Rough figures, taken from calculations and perturbed at random

When beryllium substituting for silicon next to scandium on the silicon site in 4H-SiC (space group P63mc) is calculated with approximate HSE06 (remark: Be_Si–Sc_Si can rearrange into a lower defect), the energy of the -2/-3 transition below the conduction band bottom is 0.85 eV.

When Sn migration by the interstitial mechanism in Ge (space group Fd-3m) (diamond-cubic, charge 0) is calculated with approximate r2SCAN (remark: The lowest form's or the saddle's largest moves, in the smaller cell and then in HSE06, add up to over 0.8 Å, so HSE06's value is less sure), the migration energy (in all three dimensions) is 1.02 eV.

We ran approximate HSE06 on the Al_In-Mg_In pair in bixbyite In2O3 and found that its pair binding energy for a Fermi level at the conduction band's bottom is 0.1 eV.

When the Si-on-Ga substitution directly beside Si occupying one Ga site in zinc-blende GaP is calculated with approximate HSE06, the complex binding energy for total charge 0 is 0.4 eV.

When substitutional Sr on the Hf site with substitutional Y on the Zr site as its nearest neighbour in Hf0.5Zr0.5O2 in hafnia's polar orthorhombic form, with Hf and Zr in alternate (001) planes is calculated with approximate HSE06 (remark: the host may rearrange around Sr_Hf–Y_Zr(0)), the neutral binding energy is 0.05 eV.

We ran approximate HSE06 on the N_O-H_i pair in m-ZrO2 and found that its fixed-charge binding energy for N_O(-1) + H_i(-1) → N_O–H_i(-2) is -0.25 eV.

When Sr on Hf's site next to Ti on Hf's site in HfO2 (space group Pca21) is calculated with approximate HSE06, the transition level above valence band (-2/-3) is 4.32 eV.

We ran approximate HSE06 on a vacant gallium site beside a beryllium atom occupying a gallium site in zinc-blende GaAs (remark: Be_Ga–v_Ga(0) can rearrange into a lower defect; the host may rearrange around Be_Ga–v_Ga(0); Be_Ga–v_Ga can rearrange into a lower defect; v_Ga can rearrange into a lower defect) and found that its energy lowering upon pairing, Be_Ga(-1) + v_Ga(0) + h⁺ → Be_Ga–v_Ga(0) is 0.41 eV.